Rough figures, taken from calculations and perturbed at random.

The approximate PBE0 (+/3+) level relative to the valence band maximum for B on N's site next to C on N's site in h-BN (P63/mmc) (remark: B_N–C_N(+3) may not be converged) is 0.42 eV.
Approximate r2SCAN meta-GGA puts the barrier to migration in the [0 0 1] direction for migration of the Ga interstitial in zircon-type HfSiO4 (I41/amd, tetragonal, q=+3) at 0.4 eV.
The CBO (KTa0.25Nb0.75O3 − KTaO3) that approximate dielectric-dependent hybrid + SOC assigns to KTaO3/KTa0.25Nb0.75O3 on GdScO3(001) (remark: this method failed a lab check: barrier for electrons) is about -0.6 eV.
For Sb for Si in plane 1 (site 4, with 2 Ti and 3 Ge as neighbours) at a contact of amorphous Ti0.62(Si,Ge)0.38 on Si0.5Ge0.5, sample 1, we find the approximate r2SCAN (VASP, relaxed, spin orbit: False) bulk-to-site segregation energy to be -1.31 eV.
Applied to the Si0.5Ge0.5/Si(110) interface (remark: the alloy is an ordered stand-in), approximate r2SCAN meta-GGA gives the VBO (Si0.5Ge0.5 − Si) as 0.47 eV.
Approximate r2SCAN+rVV10 with HSE06 band edges puts the CBO (InGaZnO4 − AgAlS2) for a film of rhombohedral InGaZnO4(11-20) on tetragonal AgAlS2(101) at about -1.8 eV.
When a vacancy of O next to a vacancy of O in theta-Al2O3 (C2/m) is treated with approximate HSE06 hybrid DFT, the (0/2+) level relative to the valence band maximum is about 3.39 eV.
As for Be in place of Al or Ga at the interface of AlN on GaN(0001) (2.85×10¹⁴ per cm²), the ΔE (substituting for Al in bulk AlN, relative to the main interface site) with approximate HSE06 hybrid DFT comes out at about 0.0 eV.
